Estimates, from a fitted model

Columns: ML-estimated C12 [GPa]; ML-estimated bulk modulus [GPa]; ML-estimated Debye temperature Θ_D [kelvins]; ML-estimated volume per atom [Å³]
Rb4CeTe2O8 = 26.0 39.5 241 20.0
Sn5RhCe = 48.3 80 227 24.2
Li4.95Cu0.05Mg2 = 13.2 17.9 335 21.2
Ni2CrGa = 162 164 289 12.02
cubic Sr(BrO3)2 (strontium bromate) (Pa-3, no. 205) = 23.0 32.2 256 16.24
RuTlHoO5 = 108 154 354 12.81
Nb2NiZn3Ge9 = 69 111 359 16.47
Cu4RbCs2F11 = 26.5 33.6 253 16.07
GaAsS4 = 2.06 22.2 239 23.6
As0.9P0.1 = 31.6 37.8 250 22.2
Mo3Al7 = 91 161 581 14.87
ZrTm = 44.7 62 218 26.5
Mn3Ga2Ge3O12 = 116 166 539 10.82
Fe0.93Au0.07 = 129 150 392 12.42
Au5Pb6Y3 = 62 77 149 24.0
Ni2YB2N = 150 197 508 10.72